Surrogate-model predictions

{"formula": "ferroelectric orthorhombic hafnium dioxide", "case": "Mn_Hf–Ni_i pair", "xc": "ML-estimated HSE", "remark": "shallow levels aren't counted", "transition level above valence band (+1/0) [eV]": 2.55}
{"formula": "hafnium zirconate", "sg": "Pc", "case": "As_Zr–Li_Hf pair, alloy in an ordered configuration", "xc": "ML-estimated HSE", "remark": "shallow levels aren't counted", "transition level above valence band (+1/0) [eV]": 1.05}